Estimated by a model fitted to DFT

We ran estimated HSE06 on In_i diffusion in 3C-SiC (q = +1) and found that its migration barrier is 2.5 eV.